Machine-learning estimates, not calculations

| crystal | theory | remark | work of separation [J/m²] |
|---|---|---|---|
| YGa₂(101̄1) (P6/mmm) on DyH₂(111) (Fm3̄m) | ML-r2SCAN+rVV10 | - | 1.52 |
| ScB₂(101̄1) (P6/mmm) on PbTe(111) (Fm3̄m) | ML-r2SCAN+rVV10 | this method failed a lab check: work of separation | 1.42 |
| CuAu(101) (P4/mmm) on PmPo(100) (Fm3̄m) | ML-r2SCAN+rVV10 | - | 1.85 |
| ZrSi₂(021) (Cmcm) on MnAs(101̄0) (P6₃/mmc) | ML-r2SCAN+rVV10 | - | 1.82 |
| C2/m NbAs2(20-1) on R-3m AgInO2(01-12) | ML-r2SCAN+rVV10 | this method failed a lab check: work of separation | 1.51 |
| MgF₂(101) (P4₂/mnm) on SrSb₂O₆(112̄0) (P3̄1m) | ML-r2SCAN+rVV10 | - | 0.96 |
| Pd₃Sn(110) (Pm3̄m) on MgPd(111) (Pm3̄m) | ML-r2SCAN+rVV10 | - | 3.23 |
| HfRu(110) (Pm3̄m) on LiGa(110) (Fd3̄m) | ML-r2SCAN+rVV10 | - | 2.88 |
| ThNi₂(101̄1) (P6/mmm) on NbAs(101) (I4₁md) | ML-r2SCAN+rVV10 | - | 2.95 |
| Mo(110) coating on MnP-type NiGe(210) | ML-r2SCAN+rVV10 | this method has passed no lab check, and failed one on pairs that react | 3.47 |
| CrB(111) (Cmcm) on In₂Ge₂O₇(110) (C2/m) | ML-r2SCAN+rVV10 | this method failed a lab check: work of separation | 1.55 |
| Pt(110) (Fm3̄m) on GeSe(100) (Pnma) | ML-r2SCAN+rVV10 | this method failed a lab check: work of separation | 2.52 |